Neural-network predictions for known or invented materials:

| compound | functional | remark | interfacial work of separation [J/m^2] |
|---|---|---|---|
| bilayer TaOsS4 | ML-r2SCAN+rVV10 | this method failed a lab check | 0.362 |
| Cu2Te5 homobilayer (parent space group 15) | ML-r2SCAN+rVV10 | this method failed a lab check | 0.440 |
| bilayer NiTe2I2 | ML-r2SCAN+rVV10 | this method failed a lab check | 0.282 |
| bilayer TaS4I | ML-r2SCAN+rVV10 | this method failed a lab check | 0.254 |
| bilayer Mn2Ga2S5 | ML-r2SCAN+rVV10 | this method failed a lab check | 0.273 |
| bilayer MoO2I2 | ML-r2SCAN+rVV10 | this method failed a lab check | 0.256 |
| bilayer TiOCl | ML-r2SCAN+rVV10 | this method failed a lab check | 0.223 |
| bilayer GaTe | ML-r2SCAN+rVV10 | this method failed a lab check | 0.232 |
| bilayer Sc2Te3 | ML-r2SCAN+rVV10 | this method failed a lab check | 0.290 |
| bilayer TaI2 | ML-r2SCAN+rVV10 | this method failed a lab check | 0.255 |
| bilayer TaMoS4 | ML-r2SCAN+rVV10 | this method failed a lab check | 0.376 |
| bilayer CaZnP2Se6 | ML-r2SCAN+rVV10 | this method failed a lab check | 0.240 |